Estimates from a network trained on simulations

Mg1 Sr1 Zn1 (I4/mcm, no. 140) / ML-DFT (r2SCAN) / plasma frequency: 4.6 eV